Approximate values: calculated results with some random noise added.

This section concerns F as an interstitial at the interface of Al0.5Ga0.5As on GaAs(001) (1.56×10¹⁴ per cm²), whose energy relative to the main interface site (as an interstitial, in the interior of GaAs) in approximate r²SCAN is 0.8 eV.
The approximate r²SCAN result for the activation energy of diffusion of migration of the Pt_{Mo}–V_{Mo} pair in molybdenum (Im-3m, bcc) is 3.59 eV.
The approximate r²SCAN functional places the lowest energy found relative to the nearest pair (charge +1, 5.55 Å apart) for a P atom occupying a Si lattice site neighboring a C atom occupying a Si lattice site in zinc-blende Si0.5Ge0.5 (ordered mixed crystal) (remark: C_Si–P_Si(+1) can rearrange into a lower defect) at about 0.2 eV.
Using approximate r²SCAN, we find that the lowest energy found relative to the nearest pair (charge +1, 4.5 Å apart) for a Sc atom occupying a Ga lattice site neighboring a Ge atom occupying a Ga lattice site in wurtzite gallium nitride (P6_3mc) is -0.1 eV.
System: F as an interstitial at the interface of In0.25Ga0.75As on GaAs(001) (1.56×10¹⁴ per cm²); functional: approximate r²SCAN; segregation energy (from the interior of GaAs): about -0.25 eV.
